Machine-learning estimates, not calculations

ML-predicted HSE06 predicts that the In-on-Zr substitution adjacent to substitutional Sc on the Zr site in monoclinic ZrO2 (remark: shallow levels aren't counted) has a 0/-2 level relative to the VBM of 1.17 eV. surrogate HSE06 predicts that Ag substituting for Hf in the first coordination shell of the V_Hf defect in monoclinic HfO2 [P21/c] (remark: shallow levels aren't counted) has a ε(-3/-4) above the valence band maximum of 2.53 eV. ML-HSE06 gives silver in place of one gallium atom next to an aluminum atom occupying a gallium site in zinc-blende GaP (remark: shallow levels aren't counted) a transition level for 0/-1 relative to the VBM of 0.29 eV. ML-predicted HSE06 predicts that Ca on In's site next to interstitial F in bixbyite In2O3 [Ia-3] (remark: shallow levels aren't counted) has a E(0/-1) − E_VBM of 0.9 eV. surrogate HSE06 gives a complex of the K_C substitutional defect and Ga occupying one Si site at nearest-neighbour separation in 4H-SiC (remark: shallow levels aren't counted) a (-1/-2) level measured from the valence band maximum of 2.08 eV. ML-HSE06 gives a nearest-neighbor pair of a Li_i interstitial and substitutional P on the Si sublattice in β-Si3N4 (remark: shallow levels aren't counted) a -2/-4 ionization level above the VBM of 5.69 eV. surrogate HSE06 gives a nearest-neighbor pair of a V_N vacancy and Y in place of one Ga atom in wurtzite GaN (remark: shallow levels aren't counted) a +1/0 charge-state transition energy above the VBM of 2.7 eV. ML-HSE06 predicts that the B monovacancy next to an interstitial K atom in zinc-blende BAs (remark: shallow levels aren't counted) has a transition level above valence band (0/-1) of 0.56 eV. ML-estimated HSE06 predicts that C on Hf's site next to Ti on Hf's site in Hf0.5Zr0.5O2 in hafnia's polar orthorhombic form, with Hf and Zr in alternate (001) planes (remark: shallow levels aren't counted) has a +2/+1 ionization level above the VBM of 0.77 eV. ML-HSE06 gives As on O's site next to a vacancy of Sn in litharge-type SnO (remark: shallow levels aren't counted) a transition level above valence band (0/-1) of 0.35 eV. ML-predicted HSE06 gives Hf on Ca's site next to Si on F's site in fluorite CaF2 (remark: shallow levels aren't counted) a +2/+1 charge-state transition energy above the VBM of 3.84 eV.